# Properties predicted by machine learning for real and hypothetical materials (not calculations)

[ML-r2SCAN] orthorhombic La2Pd3Si5 in Ibam: unscreened intraband plasma energy = 3.23 eV
[ML-HSE06] monoclinic Cr3P3H10C8O15 in Pm: largest atomic magnetic moment = 2.72 Bohr magnetons
[ML-r2SCAN] orthorhombic Ba3Mn5Sn3 in Pnma: best-axis ρλ = 50.1 ×10⁻¹⁶ Ω m²
[ML-r2SCAN + spin-orbit coupling] rhombohedral Sc(OH)3 in R-3: energy separation of the spin-split conduction bands = 0.0 meV
[ML-r2SCAN] rhombohedral CsSr3YCr4Ni3P8 in R3m: elastic stiffness constant C44 = 33.9 GPa
[ML-r2SCAN] hexagonal Zr2Ti3Mn in P6_3/mmc: spontaneous magnetization = 0.033 T
[ML-r2SCAN] cubic MnRhZnAl in F-43m: σ_abs/V for a small spherical nanoparticle in water at λ = 700–1350 nm = 8.55 μm²/μm³
[ML-r2SCAN] tetragonal Zr20Cd5P2Au3N10 in P4/mmm: σ_abs/V for a small spherical nanoparticle in water at λ = 700–1350 nm = 5.01 μm²/μm³